formula & symmetry & theory & remark & result \\
\hline
CsRbTe & Pnma & ML-r2SCAN+rVV10 & - & hole effective mass m_h* 2.5 m₀ \\
NiAg/a-HfSiO4 gate stack & - & ML-r²SCAN & a learned potential made the glass & work of separation with slabs frozen at the interface geometry 0.4 J m⁻² \\